Machine-learning estimates, not calculations

When a C vacancy beside a Ge_C substitution in C in Fd-3m is calculated with ML-estimated HSE06, the binding energy (positive if they attract) (Ge_C(0) + v_C(-2) → Ge_C–v_C(-2)) is 8.46 eV.
We ran ML-estimated HSE06 on the first-neighbour pair formed by a single Cr interstitial and one H atom in an interstitial position in silicon and found that its binding energy (positive if they attract) (Cr_i(+1) + H_i(-1) → Cr_i–H_i(0)) is 1.61 eV.
When Be on Al's site next to interstitial H in sapphire (Al2O3) is calculated with ML-estimated HSE06, the binding energy (positive if they attract) (between neutral defects) is 6.12 eV.
We ran surrogate HSE06 on the Sb_Mg substitutional defect next to a single As atom replacing O in MgO in Fm-3m and found that its binding energy (positive if they attract) (As_O(0) + Sb_Mg(+2) → As_O–Sb_Mg(+2)) is 2.35 eV.
When a complex of a Ga atom occupying an O site and a La_Zr substitution in monoclinic ZrO2 is calculated with estimated HSE06, the neutral binding energy is 3.01 eV.
When the Ag_Si-Sc_Si pair in quartz (SiO2) in P3221 is calculated with ML-estimated HSE06, the binding energy for Ag_Si(-2) + Sc_Si(-1) → Ag_Si–Sc_Si(-3) is -1.03 eV.
We ran ML-predicted HSE06 on As occupying one N site and one S atom in place of a host N atom side by side in wurtzite AlN and found that its binding energy for E_F pinned at mid-gap is -0.03 eV.
We ran ML-estimated HSE06 on substitutional Cu on the W site directly beside one K atom in place of a host W atom in 2H-WSe2 in P63/mmc and found that its binding energy (positive if they attract) (Cu_W(-1) + K_W(0) → Cu_W–K_W(-1)) is 1.72 eV.
When substitutional N on the O site as a nearest neighbour of a vacancy on the O sublattice in polar orthorhombic HfO2 is calculated with surrogate HSE06, the binding energy (positive if they attract) (N_O(-1) + v_O(-2) → N_O–v_O(-3)) is -0.12 eV.
We ran ML-HSE06 on the K_i defect and one Nb atom in place of a host Ga atom side by side in wurtzite GaN and found that its stabilization energy of the pair in Nb_Ga(0) + K_i(+1) → Nb_Ga–K_i(+1) is 0.29 eV.
When the nearest-neighbour pair of Zn substituting for Ge and Zn at a site normally held by Ge in diamond-cubic Ge in Fd-3m is calculated with ML-predicted HSE06, the charge-neutral pair binding energy is -0.11 eV.
When Ge on Si's site next to Ti on C's site in 4H-SiC is calculated with surrogate HSE06, the pair binding energy (Ge_Si(0) + Ti_C(+2) → Ge_Si–Ti_C(+2)) is 0.27 eV.
We ran estimated HSE06 on Cl at an O site paired with a C interstitial in beta-Ga2O3 in C2/m and found that its pair binding energy for a Fermi level at mid-gap is -1 eV.
We ran estimated HSE06 on a complex of F on the O sublattice and the Be-on-Ge substitution at nearest-neighbour separation in rutile GeO2 and found that its pair binding energy (Be_Ge(-1) + F_O(+1) → Be_Ge–F_O(0)) is 1.16 eV.
We ran ML-predicted HSE06 on iron at an indium site beside silver in place of one indium atom in bixbyite In2O3 and found that its binding energy (positive if they attract) (Fermi level at the conduction band's bottom) is -0.1 eV.
When the Sn_Si-V_Si complex in zinc-blende SiGe (an ordered alloy) is calculated with estimated HSE06, the binding energy (positive if they attract) (between neutral defects) is 0.28 eV.